These calculated values have been blurred a little, so none is exact.

Next is argon interstitial migration in bulk 2H-MoS₂ (net charge 0) (remark: r2SCAN's barrier changed by -0.35 eV from the smaller supercell to the larger, so it may not be converged in the cell's size), where approximate HSE puts the migration barrier (within the (0 0 1) plane) at 1.9 eV.
The table lists the approximate HSE migration barrier (within the (1 0 0) plane) for indium interstitial migration in monoclinic ZrO₂ (singly positive) as 2.3 eV.
Property: migration barrier (within the (0 0 1) plane); system: tin interstitial migration in rhombohedral YOF (net charge +4) (remark: The r2SCAN search in the smaller supercell gave a path whose top lies 0.7 eV above this path's highest saddle in that same cell; In r2SCAN a form with the displaced host atom further from the guest, or the host further rearranged, lies up to 0.1 eV below the lowest compact form; In r2SCAN the search met a form with two or more host atoms on other elements' sites, 3.7 eV under the path's top; The r2SCAN search in 96 sites also met a path whose top is at only about 2.3 eV; The lowest form's or the saddle's largest moves, in the smaller cell and then in HSE06, add up to over 0.8 Å, so HSE06's value is less sure); approximate HSE value: 2.64 eV.
The short answer is that the approximate r²SCAN migration barrier (along [0 0 1]) for C migration by the interstitial mechanism in SnO2 (P42/mnm, rutile, charge +4) is 1.2 eV.
